Estimates for ideal, clean interfaces

## cubic ZrC(100) grown on cubic LuPd(110)
estimated r2SCAN+rVV10 results
separation work: 2.35 J/m2

## hexagonal YB2(10-10) grown on tetragonal Y2BiO2(103)
estimated r2SCAN+rVV10 results
separation work: 2.48 J/m2

## CrSi2-type TaGe2(10-10) grown on cubic ZnTe(110)
estimated r2SCAN+rVV10 results
remark: this method failed a lab check: work of separation
separation work: 1.08 J/m2

## hexagonal TiSe(10-10) grown on monoclinic HfO2(11-1)
estimated r2SCAN+rVV10 results
remark: this method failed a lab check: work of separation
separation work: 1.04 J/m2

## Fm-3m Co2MnGe(100) on Fd-3m TiW(100) [bcc (100)]
estimated r2SCAN+rVV10 results
separation work: 5.13 J/m2

## Al(001) on top of aluminium diboride-structured YB2(10−11)
estimated r2SCAN+rVV10 results
remark: this method has passed no lab check, and failed one on pairs that react
ideal work of separation (W_sep): 2.6 J/m2

## orthorhombic ScGe2(010) grown on trigonal HfS2(0001)
estimated r2SCAN+rVV10 results
remark: this method failed a lab check: work of separation
separation work: 1.45 J/m2

## cubic NaBr(110) grown on tetragonal Bi2O2Se(103)
estimated r2SCAN+rVV10 results
separation work: 0.39 J/m2

## Fm-3m Au(110) on C2/m TaSb2(10-1)
estimated r2SCAN+rVV10 results
separation work: 1.55 J/m2

## tetragonal Ta2B(101) grown on SiC(110) (F-43m)
estimated r2SCAN+rVV10 results
remark: this method failed a lab check: work of separation
separation work: 3.82 J/m2

## orthorhombic Ir3Si4(100) grown on chalcopyrite CaGeN2(110)
estimated r2SCAN+rVV10 results
remark: this method failed a lab check: work of separation
separation work: 2.64 J/m2

## In(101) on top of Pt-ended delafossite-structured PtCoO2(0001)
estimated r2SCAN+rVV10 results
remark: this method has passed no lab check, and failed one on pairs that react
ideal work of separation (W_sep): 4.08 J/m2